| compound | space group | system | method | result |
|---|---|---|---|---|
| (210)-oriented NiBi₃ surface | Pm3̄m | - | an ML model of the study of adsorption in HSE06 (starting from r²SCAN's structures) | adsorption energy E_ads of CO calculated with the HSE06 hybrid functional -1.1 eV |
| (104̄)-oriented Y₃SbS₆ surface | P2₁/m | - | an ML model of the study of adsorption in HSE06+D4 (starting from r²SCAN's structures) | OH adsorption energy (HSE06+D4) 0.2 eV |
| zirconium nickel stannide (ZrNiSn) | Pnma | (010) slab | an ML model of the study of adsorption in HSE06 (starting from r²SCAN's structures) | adsorption energy E_ads of CO calculated with the HSE06 hybrid functional -2.4 eV |
| (010)-oriented Sc₂CuAs surface | Pmmn | - | an ML model of the study of adsorption in HSE06+D4 (starting from r²SCAN+rVV10's structures) | HSE06+D4 adsorption energy of oxygen -2.1 eV |
| (011̄8)-oriented Ta₂V₃Mo surface | R3̄m | - | ML-RPBE | adsorption energy of atomic hydrogen at the GGA-RPBE level -1.0 eV |
| (110)-oriented Ga₂SnTe surface | I4̄2d | - | an ML model of the study of adsorption in HSE06 (starting from r²SCAN+rVV10's structures) | DFT-HSE06 adsorption energy of atomic sulfur -0.4 eV |
| (110)-oriented Mg₂TiSb₆Pt₃ surface | Fm3̄m | - | ML-RPBE | adsorption energy of atomic hydrogen at the GGA-RPBE level -0.1 eV |
| Fe2NiN | Cmcm | (100) surface | ML-r²SCAN | Ead of H using r²SCAN -0.6 eV |